Estimated by a model fitted to DFT

## P4/mmm FePt(001) on top of Pm$\bar{3}$m Ti$_{3}$AlN(110)
estimated r2SCAN+rVV10 results
work of separation: 5.04 J/m2

## Pm$\bar{3}$m CsPbCl$_{3}$(110) on top of Pnma NdRhO$_{3}$(001)
estimated r2SCAN+rVV10 results
work of separation: 1.11 J/m2

## P4$_{2}$/nmc HfO$_{2}$(001) on top of I$\bar{4}$2d ZnCN$_{2}$(110)
estimated r2SCAN+rVV10 results
work of separation: 0.72 J/m2

## Fm-3m PtIn2(110) on Pnma LaCrO3(100)
estimated r2SCAN+rVV10 results
remark: this method failed a lab check: work of separation
work of separation: 1.25 J/m2

## Pnma Ni$_{2}$Ge(001) on top of F$\bar{4}$3m InAs(110)
estimated r2SCAN+rVV10 results
remark: this method failed a lab check: work of separation
work of separation: 2.13 J/m2

## I4/mmm TiGa$_{3}$(112) on top of Im$\bar{3}$m K(110)
estimated r2SCAN+rVV10 results
work of separation: 0.88 J/m2

## P4/mmm TaRu(110) on top of P4/nmm PrOI(001)
estimated r2SCAN+rVV10 results
remark: this method failed a lab check: work of separation
work of separation: 0.44 J/m2

## I4/mmm MoSi$_{2}$(001) on top of Ibam Ba$_{2}$ZnBi$_{2}$(010)
estimated r2SCAN+rVV10 results
remark: this method failed a lab check: work of separation
work of separation: 1.15 J/m2

## Pmn21 Ag3PS4(100) on Immm Rb2PtS2(011)
estimated r2SCAN+rVV10 results
work of separation: 0.58 J/m2

## La(111) on Si-ended Mo5Si3(110) (W5Si3 structure)
estimated r2SCAN+rVV10 results
remark: this method has passed no lab check, and failed one on pairs that react
work of separation: 2.72 J/m2

## Pm-3m YZn(111) on Pnma Cr3C(010)
estimated r2SCAN+rVV10 results
work of separation: 3.93 J/m2

## P4/mcc NbTe$_{4}$(100) on top of Pnnm CaBr$_{2}$(010)
estimated r2SCAN+rVV10 results
remark: this method failed a lab check: work of separation
work of separation: 0.2 J/m2

## P$\bar{6}$m2 WN(0001) on top of P6$_{3}$/mmc ZrNi$_{3}$(0001)
estimated r2SCAN+rVV10 results
work of separation: 5.22 J/m2

## P$\bar{3}$m1 TiTe$_{2}$(0001) on top of I4/mcm W$_{2}$B(101)
estimated r2SCAN+rVV10 results
work of separation: 1.62 J/m2

## P6/mmm YCu$_{5}$(0001) on top of Imm2 Cu$_{2}$SnTe$_{3}$(101)
estimated r2SCAN+rVV10 results
work of separation: 1.78 J/m2

## C2/m NbAs$_{2}$(001) on top of Fm$\bar{3}$m Mg$_{2}$Sn(110)
estimated r2SCAN+rVV10 results
remark: this method failed a lab check: work of separation
work of separation: 1.76 J/m2

## Pm$\bar{3}$m LaPb$_{3}$(111) on top of Fm$\bar{3}$m Co$_{2}$FeAl(111)
estimated r2SCAN+rVV10 results
work of separation: 2.49 J/m2

## Fm-3m CaF2(111) on R-3m RbLuS2(0001)
estimated r2SCAN+rVV10 results
work of separation: 0.19 J/m2

## Pnma IrGe(101) on top of I4/mmm ZrH$_{2}$(101)
estimated r2SCAN+rVV10 results
work of separation: 2.6 J/m2

## P63/mmc Zr(10-10) on C2221 Y3TaO7(110)
estimated r2SCAN+rVV10 results
remark: this method failed a lab check: work of separation
work of separation: 2.3 J/m2

## P6$_{3}$/mmc Cd(0001) on top of F$\bar{4}$3m AlSb(111)B
estimated r2SCAN+rVV10 results
remark: this method failed a lab check: work of separation
work of separation: 0.94 J/m2

## R$\bar{3}$m NaTmS$_{2}$(10$\bar{1}$4) on top of Amm2 BaTiO$_{3}$(010)
estimated r2SCAN+rVV10 results
work of separation: 0.83 J/m2

## Fm$\bar{3}$m YSe(100) on top of Fm$\bar{3}$m LaMg$_{3}$(100)
estimated r2SCAN+rVV10 results
work of separation: 1.09 J/m2

## P6$_{3}$/mmc NbSe$_{2}$(0001) on top of P6$_{3}$/mmc Ru(10$\bar{1}$0)
estimated r2SCAN+rVV10 results
work of separation: 2.18 J/m2

## P6$_{3}$/mmc Mg(0001) on top of Fm$\bar{3}$m Ir(111)
estimated r2SCAN+rVV10 results
work of separation: 3.56 J/m2

## P63/mmc MnBi(10-10) on Fm-3m Co(111)
estimated r2SCAN+rVV10 results
work of separation: 2.45 J/m2

## Cmcm TiSi$_{2}$(010) on top of P6$_{3}$/m Nb$_{3}$Te$_{4}$(10$\bar{1}$0)
estimated r2SCAN+rVV10 results
work of separation: 2 J/m2

## Cmcm ScGe(111) on top of I$\bar{4}$2m Ag$_{2}$ZnSnS$_{4}$(103)
estimated r2SCAN+rVV10 results
remark: this method failed a lab check: work of separation
work of separation: 1.58 J/m2

## Pnma CoB(110) on Pmn21 Cu2MgSiS4(010)
estimated r2SCAN+rVV10 results
remark: this method failed a lab check: work of separation
work of separation: 1.85 J/m2

## P6$_{3}$/mmc AuSn(0001) on top of P2$_{1}$/m PbTi$_{3}$O$_{7}$(100)
estimated r2SCAN+rVV10 results
remark: this method failed a lab check: work of separation
work of separation: 0.71 J/m2

## P6$_{4}$22 TaSi$_{2}$(0001) on top of I222 Ag$_{2}$BaSnS$_{4}$(010)
estimated r2SCAN+rVV10 results
remark: this method failed a lab check: work of separation
work of separation: 1.38 J/m2

## P6$_{3}$/mmc Ru(10$\bar{1}$1) on top of R$\bar{3}$ ZnPtF$_{6}$(01$\bar{1}$2)
estimated r2SCAN+rVV10 results
remark: this method failed a lab check: work of separation
work of separation: 1.2 J/m2